| compound | symmetry | system | functional | result |
|---|---|---|---|---|
| monoclinic Ni14Fe10Te7O46 | Pm | calculated at 300 K | ML-r2SCAN+U | lattice contribution to thermal conductivity in the isotopically pure limit 5.5 W m-1 K-1 |
| V5Si3 on BeTe(110) | - | - | ML-r²SCAN | interface energy per unit area 1.80 J/m2 |
| LaYO3(110)/Bi2Al4O9(100) interface, lattice match 2 | - | - | ML-r2SCAN+rVV10 with HSE06 band edges | VBO (LaYO3 − Bi2Al4O9) -0.01 eV |
| orthorhombic KAs4N7 | Pnma | - | ML-r²SCAN | ε(0) 11.3 |